# ML estimates for possibly hypothetical materials (not calculations)

With ML-r²SCAN+U, we obtain for UBaRbO4 (space group I4mm, tetragonal) a hole mass of 22.6 m_e.
Calculations on K2CdI2Br2 (space group Ama2) with ML-r²SCAN+rVV10 yield a hole mass of 2.18 m_e.
Calculations on LiAlW2Si3N8 (space group P3m1) with ML-r2SCAN yield a hole mass of 1.16 m_e.
Calculations on CuMg15O16 (space group I4/mmm) with ML-r²SCAN+U yield a hole mass of 9.4 m_e.
With ML-r2SCAN, we obtain for Ca2BrScSe6 (space group Fm-3m, cubic) a hole mass of 0.66 m_e.
Calculations on KLa12BiSn2O24 (space group R3) with ML-r2SCAN yield a hole mass of 6.9 m_e.
Calculations on W5Lu2Se13 (space group P-1, triclinic) with ML-r²SCAN+rVV10 yield a hole mass of 1.08 m_e.
Calculations on Rb4TeSe (space group P4/mmm) with ML-r²SCAN+rVV10 yield a hole mass of 6.5 m_e.
Calculations on Rb6BrCl5 (space group C2/m, monoclinic) with ML-r²SCAN+rVV10 yield a hole mass of 5.7 m_e.
With ML-r2SCAN, we obtain for NaMg4Ta3O12 (space group Pm, monoclinic) a hole mass of 4.4 m_e.
Calculations on Li6IBr5 (space group C2/m) with ML-r2SCAN yield a hole mass of 1.48 m_e.
With ML-r²SCAN+rVV10, without spin-orbit coupling, averaged at 300 K, over all directions, we obtain for As4S4 (space group P21/c, monoclinic) a mean hole mass of 1.37 mₑ.
Calculations on As2TeSeI2 (space group Pm, monoclinic) with ML-r²SCAN+rVV10 yield a hole mass of 0.90 m_e.
Calculations on ScSiF7 (space group P21/c, monoclinic) with ML-r²SCAN+U yield a hole mass of 14.4 m_e.
With ML-r2SCAN, we obtain for Ta2In7GaF18 (space group P21/c) a hole mass of 2.69 m_e.
With ML-r²SCAN+rVV10, we obtain for Bi2W3O16Te2 (space group C2/c, monoclinic) a hole mass of 3.3 m_e.
Calculations on VO5I (space group Cc, monoclinic) with ML-r2SCAN yield a hole mass of 2.44 m_e.
Calculations on Ba8Bi5F (space group I-4) with ML-r²SCAN+rVV10 yield a hole mass of 0.67 m_e.
With ML-r²SCAN+rVV10, we obtain for C8H24Cl2CuN4Ca8 (space group P-1, triclinic) a hole mass of 14.9 m_e.
Calculations on WNiO4 (space group C2/m, monoclinic) with ML-r²SCAN+U yield a hole mass of 4.2 m_e.
With ML-r2SCAN, we obtain for SrSc2Tl2Bi2F20 (space group P21) a hole mass of 4.1 m_e.
With ML-r2SCAN, we obtain for PtCa8Si2O14 (space group C2, monoclinic) a hole mass of 6.3 m_e.
Calculations on Al2BiO5 (space group Pnma, orthorhombic) with ML-r2SCAN yield a hole mass of 4.6 m_e.
Calculations on PbTl2BaRb2Br12 (space group P312, trigonal) with ML-r²SCAN+rVV10 yield a hole mass of 7.5 m_e.
With ML-r2SCAN, we obtain for olivine-type MgLiPO4 a hole mass of 3.4 m_e.
With ML-r²SCAN+rVV10, we obtain for ZnCrIn2Cl4F3 (space group C2/m) a hole mass of 1.79 m_e.
Calculations on CuMoWO6 (space group P21212) with ML-r²SCAN+rVV10 yield a hole mass of 5.0 m_e.
With ML-r²SCAN, without spin-orbit coupling, averaged at 300 K, over all directions, we obtain for Ca3Be3Bi4S12 (space group P1) a mean hole mass of 1.19 mₑ.
Calculations on Ga2CaGe2O8 (space group P-3, trigonal) with ML-r2SCAN yield a hole mass of 10.1 m_e.
With ML-r²SCAN+rVV10, we obtain for Mn2TiO6 (space group Fmmm, orthorhombic) a hole mass of 1.77 m_e.
With ML-r²SCAN+U, we obtain for Cs2MnP4Pd4O21 (space group Cmc21) a hole mass of 10.0 m_e.
With ML-r2SCAN, we obtain for AgSb3O4I2 (space group Amm2, orthorhombic) a hole mass of 0.85 m_e.